Estimates, from a fitted model

Columns: ML-estimated bandgap [electronvolts]; ML-estimated Debye temperature [K]
Sr0.85Ca0.15Li4Pr2O6 | 5.08 474
Al4Zn3SiNiO12 | 5.05 655
Sr2MnO3 | 2.69 426
BaV2Sb2O11 | 2.38 364
Sr2PtSi2S6O | 2.48 275
barium cadmium beryllium phosphide (BaCd1.9Be0.1P2) | 1.29 268
MnNa2Se6Si2 | 2.35 197
CrO2(SN)2 | 1.82 283
cerium manganese arsenide (CeMn3As3) | 0.41 285
Fe2Sb5AsSeS8 | 0.92 244
SbPbSe2Br | 1.39 153
Mg5Be10As4P6 | 1.48 545
AgCuGeHgTe4 | 0.43 171
GdSO4 | 6.91 395
silver gallium oxide (AgGaO3) | 1.97 377
Li2SrTa1.84P0.16O7 | 4.09 475
Zn(NH3)2F2 | 6.07 372
RbSb2H7 | 3.47 161
silver molybdenum holmium bromide (AgMo5.7Ho0.3Br13) (P-1, triclinic) | 1.62 130
strontium lanthanum titanium oxide (Sr3La4Ti8O25) | 3.31 510
chromium iron silicide (Cr0.9Fe0.1Si2) | 0.40 785
Rb2SnI0.27Br5.73 | 2.54 125
Ag4Mg(GeTe3)2 | 0.57 159
gallium aluminum antimonide (Ga0.25Al0.75Sb) | 1.33 289
CoCu1.96Ag0.04SnS4 | 1.36 297
copper indium gallium selenide (CuIn4.2Ga0.8Se8) | 1.28 205
Sb5N8 | 1.67 313
K2TeWO6 (P21/c) | 3.72 260
TaO3.96Ni0.04 | 2.50 295
Zn0.95Cd0.05H8N4Cl2 | 5.52 368
strontium rubidium tin sulfide (SrRb2SnS4) | 3.18 194
Ba2As4(SO6)3 | 5.23 299